Machine-learning estimates, not calculations

Crystal	Case	Functional	Pair binding energy for a Fermi level at the conduction band's bottom [eV]
tetragonal GeO2	complex of Al substituting for Ge and an extra, interstitial Na atom	ML-estimated HSE06	0.53